Surrogate-model predictions for known or invented materials (not calculations)

Calculations on a-TeO2–MgO (84 mol% TeO2, 16 mol% MgO) with ML-r2SCAN+rVV10 (remark: a learned potential made the glass) yield an energy of formation ΔEf of -1.30 eV per atom.
With ML-DFT (r2SCAN), we obtain for a PtCa3O6(10-11) slab (R-3) an E_vac − EF of 4.56 eV.
Calculations on CdCuO2 (I41/amd) with ML-r2SCAN+U yield a predicted VBM–CBM gap of 1.06 eV.
With ML-hybrid DFT (HSE06), we obtain for a vacancy on the O sublattice (V_{O}) in C13H10Cl2N2O (C2/c) (remark: further charges may be stable) a (0/-) defect level above the top of the valence band of 3.70 eV.
With ML-r2SCAN+U, we obtain for the interchange of one Bi atom and one V atom in VBi2O5 (P1) (charge: 0) an E_f (close antisite pair) of 1.56 eV.
Calculations on antiperovskite PdNi3N with ML-DFT (r2SCAN) yield a ρ(300 K) of 36.1 μΩ·cm.
Calculations on a-Ge5As46Se49 (at.%) with ML-r2SCAN with HSE06's shift (remark: a learned potential made the glass; this method failed a lab check) yield a predicted Tauc gap of 1.44 eV.
Calculations on single-layer SnS2/Al(110) with ML-r2SCAN+rVV10 with HSE06 band edges (remark: this method failed a lab check) yield a ΦBn of 0.89 eV.
Calculations on single-layer WSSe (S side down)/Y(0001) with ML-r2SCAN+rVV10 with HSE06 band edges (remark: this method failed a lab check) yield a ΦBn of 0.61 eV.
Calculations on Cu2RhHf (I4/mmm) with ML-r2SCAN+rVV10, quasi-harmonic to first order yield an αV/3 at 300 K (r2SCAN) of 9.9 ppm/°C.
With ML-r2SCAN+rVV10 with HSE06 band edges, we obtain for R-3m NaLuS2(10-14) on R-3m KErS2(10-14) (remark: 4f levels left out) a valence band step from the substrate to the film of -0.06 eV.
With ML-DFT (r2SCAN), we obtain for an isolated Zn solute atom in bcc Mo a ΔH_sol (elemental solute reference) of 0.47 eV.
Calculations on a-(SiO2)0.733(Bi2O3)0.116(CaO)0.105(Na2O)0.047 with ML-r2SCAN+rVV10 (remark: a learned potential made the glass) yield an E of 58 GPa.
With ML-r2SCAN+rVV10, we obtain for a Sn2La2Te2Se3(0001) slab (P-3m1) an ionization energy of 5.66 eV.
With ML-DFT (r2SCAN), we obtain for a-HfO2 with a Pb3Bi metal gate (remark: a learned potential made the glass) a work of separation W_sep without relaxation of 0.25 J/m².
With ML-DFT (r2SCAN), we obtain for Zn4As2WO12 (Cmc21) a formation energy of -1.63 eV per atom.